V3Si on InGaAs2(110)
functional: ML-r2SCAN meta-GGA
interface energy: 0.97 J/m²

ZrPd3 on BP(110)
functional: ML-r2SCAN meta-GGA
interface energy: 1.88 J/m²

GaN (0001) covered by Fe5Si3
functional: ML-r2SCAN meta-GGA
interface energy: 2.44 J/m²

c-BN (110) covered by Mg2Er
functional: ML-r2SCAN meta-GGA
interface energy: 2.32 J/m²

c-BN (001) covered by TiAl3
functional: ML-r2SCAN meta-GGA
interface energy: 2.58 J/m²

InGaAs2 (001) covered by Ca2In
functional: ML-r2SCAN meta-GGA
interface energy: -1.26 J/m²

GaAs (110) covered by Zr2Pd
functional: ML-r2SCAN meta-GGA
interface energy: -0.25 J/m²

AlGaN2 (000-1) covered by W
functional: ML-r2SCAN meta-GGA
interface energy: 1.92 J/m²

GaP (100) covered by ZrW2
functional: ML-r2SCAN meta-GGA
interface energy: -0.05 J/m²

Ga2AsSb (110) covered by HfC
functional: ML-r2SCAN meta-GGA
interface energy: 0.85 J/m²

Ge (111) covered by Ta2Ni
functional: ML-r2SCAN meta-GGA
interface energy: 0.62 J/m²

CoGa3 on AlGaN2(0001)
functional: ML-r2SCAN meta-GGA
interface energy: 1.35 J/m²

NbAu2 on BP(001)
functional: ML-r2SCAN meta-GGA
interface energy: 1.36 J/m²

Zr3Au on AlP(110)
functional: ML-r2SCAN meta-GGA
interface energy: 0.00 J/m²

3C-SiC (110) covered by ErSi
functional: ML-r2SCAN meta-GGA
interface energy: 2.21 J/m²

Er3Si5 on Cd2SeTe(001)
functional: ML-r2SCAN meta-GGA
interface energy: -0.40 J/m²

AlN (000-1) covered by ZrGe
functional: ML-r2SCAN meta-GGA
interface energy: 2.26 J/m²

Ga2AsSb (001) covered by V2Ga5
functional: ML-r2SCAN meta-GGA
interface energy: 1.04 J/m²

RuO2 on GaP(001)
functional: ML-r2SCAN meta-GGA
interface energy: -1.64 J/m²

AlGaAs2 (110) covered by CoAl
functional: ML-r2SCAN meta-GGA
interface energy: 1.44 J/m²

AlGaN2 (0001) covered by Ti3Pd5
functional: ML-r2SCAN meta-GGA
interface energy: 0.80 J/m²

YPt2 on BeTe(110)
functional: ML-r2SCAN meta-GGA
interface energy: 0.22 J/m²

Fe3Si on 6H-SiC(000-1)
functional: ML-r2SCAN meta-GGA
interface energy: 2.87 J/m²

Ge (100) covered by MoNi3
functional: ML-r2SCAN meta-GGA
interface energy: 0.60 J/m²